Estimates, from a fitted model

The ML-estimated lattice constant a of B₄Co₃DyO₁₂ (R32) is of order 0.926 nm.